Calculated results with some random noise added

We ran approximate HSE06 on the Ga_Si-S_O complex in alpha-quartz SiO2 (P3221) and found that its transition level above valence band (0/-1) is 3.03 eV. When a vacancy left by a missing O atom paired with the H_i defect at nearest-neighbour distance in θ-Al2O3 is calculated with approximate HSE06 (remark: the atom fills the vacancy), the (+3/+1) level measured from the valence band maximum is 2.13 eV. We ran approximate HSE06 on an extra, interstitial copper atom beside aluminum replacing a hafnium atom in monoclinic HfO2 (P21/c) and found that its ε(+2/+1) − E_V is 0.89 eV. We ran approximate HSE06 on C substituting for O next to In on the Ga site in β-Ga2O3 (C2/m) (remark: the host may rearrange around C_O–In_Ga(+2)) and found that its thermodynamic +2/0 level above the valence band is 2.26 eV.